Machine-learning estimates, not calculations

| Formula | Method | Ideal work of separation (W_sep) [J/m2] |
|---|---|---|
| Pm-3m PdCu3(110) on P6/mmm BaAg5(11-21) | ML-predicted r2SCAN+rVV10 | 2.46 |